Surrogate-model predictions

Compound  Theory  Remark  Result
Be(0001) in contact with Si-terminated 312 MAX-type Ti3SiC2(0001)  ML-predicted r²SCAN+rVV10  this method has passed no lab check, and failed one on pairs that react  work of separation (WoS) 2.56 J m-2
Cu(111) in contact with fluorite-type PbF2(111)  ML-predicted r²SCAN+rVV10  this method failed a lab check: a work of adhesion's change between two substrates  work of separation (WoS) 0.69 J m-2
film of TiGa3(001) on Yb(100)  ML-predicted r²SCAN+rVV10  -  work of interfacial separation 2.33 J m-2
film of TiO(201) on Ru(10-10)  ML-predicted r²SCAN+rVV10  -  work of interfacial separation 4.08 J m-2
film of Ag2F(01-11) on SnF3(100)  ML-predicted r²SCAN+rVV10  this method failed a lab check: work of separation  work of interfacial separation 0.5 J m-2
I-42d CuInSe2(110) on P21/c LaTaO4(100)  ML-predicted r²SCAN+rVV10  -  work of interfacial separation 0.73 J m-2
film of ScPt(110) on Mo2N(001)  ML-predicted r²SCAN+rVV10  -  work of interfacial separation 2.86 J m-2
film of CoSb3(110) on CrSi2(10-10)  ML-predicted r²SCAN+rVV10  -  work of interfacial separation 2.69 J m-2
film of cubic TaN(100) on LaGa2(10-12)  ML-predicted r²SCAN+rVV10  -  work of interfacial separation 1.71 J m-2
film of MgAl2O4(110) on Co3O4(110)  ML-predicted r²SCAN+rVV10  -  work of interfacial separation 3.18 J m-2
CoAl(110) on Ta2O5(100) (B-type pentoxide structure)  ML-predicted r²SCAN+rVV10  this method failed a lab check: a work of adhesion's change between two substrates  work of separation (WoS) 1.24 J m-2
film of LaPb3(110) on Nb(110)  ML-predicted r²SCAN+rVV10  -  work of interfacial separation 2.22 J m-2
film of trigonal La2O3(01-11) on CaCd2Sb2(0001)  ML-predicted r²SCAN+rVV10  -  work of interfacial separation 0.68 J m-2
Cmcm CrB(111) on Pm-3m KMgH3(100)  ML-predicted r²SCAN+rVV10  this method failed a lab check: work of separation  work of interfacial separation 0.66 J m-2
film of CaPtO3(110) on Ag2SeO4(011)  ML-predicted r²SCAN+rVV10  -  work of interfacial separation 1.14 J m-2
film of TaNi3(001) on Ba2OTe(001)  ML-predicted r²SCAN+rVV10  this method failed a lab check: work of separation  work of interfacial separation 1.16 J m-2